Estimated by a model fitted to DFT

surrogate HSE06 predicts that the F-N pair (F(O)–N(O)) in B4 ZnO has an association energy for neutral pair from neutral constituents (energy cost of separating the pair) of 1.72 eV.

ML-predicted HSE06 gives the W-Mn pair (W(Si)–Mnᵢ) in zinc-blende Si₀.₅Ge₀.₅ (atomically ordered alloy) an association energy for EF = Ev + Eg/2 (energy cost of separating the pair) of 0.71 eV.

surrogate HSE06 predicts that C on O's site next to Ti on Mg's site in MgO (space group Fm-3m) (remark: shallow levels aren't counted) has a trap level Et − Ev (6+/4+) of 0.81 eV.

estimated HSE06 predicts that the Mg-Cu pair (Mg(Si)–Cuᵢ) in quartz (SiO₂) (space group No. 154) (remark: shallow levels aren't counted) has a trap level Et − Ev (-/3-) of 7.49 eV.

surrogate HSE06 gives Al on C's site next to vanadium (V, which isn't a vacancy) on C's site in C (space group Fd-3m) (remark: shallow levels aren't counted) a trap level Et − Ev (-/2-) of 4.97 eV.

estimated HSE06 gives the Na-O pair (Na(Hf)–Oᵢ) in monoclinic HfO₂ (remark: shallow levels aren't counted) a trap level Et − Ev (0/-) of 1.19 eV.

surrogate HSE06 predicts that Re on Ti's site next to interstitial Cr in anatase TiO2 (space group I41/amd) has an association energy for Re(Ti)⁰ + Crᵢ⁰ + e⁻ ⇌ (Re(Ti)–Crᵢ)⁻ (energy cost of separating the pair) of 0.61 eV.

estimated HSE06 predicts that Ag on Ga's site next to interstitial F in wurtzite GaN (space group P63mc) (remark: shallow levels aren't counted) has a trap level Et − Ev (-/2-) of 1.64 eV.